{"compound": "CaBi2/diamond(111) interface", "method": "ML-r²SCAN with HSE06 band edges", "remark": "this method failed a lab check", "electron barrier [eV]": 4.0}
{"compound": "YPt3 on AlGaN2(0001)", "method": "ML-r²SCAN with HSE06 band edges", "remark": "this method failed a lab check", "electron barrier [eV]": 2.1}
{"compound": "TiAl2 on AlGaN2(10-10)", "method": "ML-r²SCAN with HSE06 band edges", "remark": "this method failed a lab check", "electron barrier [eV]": 1.4}
{"compound": "MoB/GaN(0001) interface", "method": "ML-r²SCAN with HSE06 band edges", "remark": "this method failed a lab check", "electron barrier [eV]": 1.3}